Li<sub>2</sub>WO<sub>4</sub> in C2/m, #12
functional: ML-r2SCAN+U and HSE06
static dielectric constant: 11.4

(001) Au<sub>2</sub>GaTe<sub>3</sub> surface in Cc, #9
functional: ML-DFT (r2SCAN)
work function: 5.20 eV